Estimated by a model fitted to DFT

When Cmce Ga(100) on F-43m ZnTe(111)B is calculated with estimated r2SCAN+rVV10 (remark: this method failed a lab check: work of separation), the W_sep is 0.7 J m⁻². We ran estimated r2SCAN+rVV10 on the tetragonal Si3Ge(110) [diamond structure (100)]/hexagonal ZnO(11-20) interface and found that its W_sep is 1.94 J m⁻². We ran estimated r2SCAN+rVV10 on Fm-3m GeTe(110) on Fddd Sc2S3(001) and found that its W_sep is 0.45 J m⁻². We ran estimated r2SCAN+rVV10 on the CsCl-type PrCd(111)/cubic AuZn(110) interface and found that its W_sep is 2.2 J m⁻². When C2/m Zn2V2O7(110) on C2/c PrNbO4(22-1) is calculated with estimated r2SCAN+rVV10, the W_sep is 1.59 J m⁻². We ran estimated r2SCAN+rVV10 on the spinel ZnCr2O4(100)/loellingite FeAs2(101) interface and found that its W_sep is 1.66 J m⁻². We ran estimated r2SCAN+rVV10 on the β-Mo2N(001)/orthorhombic VB(010) interface and found that its W_sep is 6.55 J m⁻². We ran estimated r2SCAN+rVV10 on the cubic CaS(100)/cubic Ba2MgWO6(100) interface and found that its W_sep is 1.55 J m⁻². We ran estimated r2SCAN+rVV10 on the zircon-type GdVO4(100)/wurtz-stannite AgCd2GaS4(100) interface and found that its W_sep is 0.67 J m⁻². We ran estimated r2SCAN+rVV10 on the cubic LuRh2(110)/fcc Al(111) interface and found that its W_sep is 3.91 J m⁻². We ran estimated r2SCAN+rVV10 on the C15 ScNi2(100)/L21 Co2MnAl(111) interface and found that its W_sep is 4.32 J m⁻². We ran estimated r2SCAN+rVV10 on the interface between Y(0001) and HfSi2(101) (remark: this method has passed no lab check, and failed one on pairs that react) and found that its W_sep is 2.93 J m⁻². When the cubic LaRu2(111)/cubic LaCd(111) interface is calculated with estimated r2SCAN+rVV10, the W_sep is 2.96 J m⁻². We ran estimated r2SCAN+rVV10 on the bcc K(110)/orthorhombic Ba2ZnBi2(010) interface (remark: this method failed a lab check: work of separation) and found that its W_sep is 0.38 J m⁻². We ran estimated r2SCAN+rVV10 on P-3m1 Ni2In3(10-10) on P63/mmc Nb2GaC(0001) and found that its W_sep is 3.81 J m⁻². We ran estimated r2SCAN+rVV10 on P63/mmc Be(10-10) on Fm-3m KF(100) (remark: this method failed a lab check: work of separation) and found that its W_sep is 0.64 J m⁻².